Ca2NiIrO6 in P21/c, (011) surface | ML-r2SCAN+U | E_surf 1.3 J m⁻²
Na3Y2TiO6 in #12 | ML-r2SCAN+rVV10 | hole effective mass 28 m_0
a-Sc2O3-HfO2-Ta2O5 (molar ratio 35.6:51.9:12.6) | ML-r2SCAN+rVV10 (remark: a learned potential made the glass) | Young's modulus E 135 GPa
HfO2/monolayer WSe2 gate stack | ML-r2SCAN with hybrid band edges (remark: a learned potential made the glass; this method failed a lab check) | conduction band discontinuity ΔE_c (positive if higher in the insulator) 1.5 eV
GeO2 in #152, substitutional Dy on the Ge site | ML-PBE0 (remark: further charges may be stable; 4f levels left out) | (1+/0) CTL above the VBM 1.4 eV
Mn(HSeO3)2 in #14 | ML-r2SCAN (remark: without LO-TO splitting) | highest Γ-point phonon frequency 2936 cm⁻¹
Os(0001) on a Li2SiO3(100) substrate | ML-r2SCAN+rVV10 (remark: this method failed a lab check) | interface separation energy 0.6 J m⁻²
La3AcBeS7 in #173 | ML-r2SCAN | bulk modulus B_0 59 GPa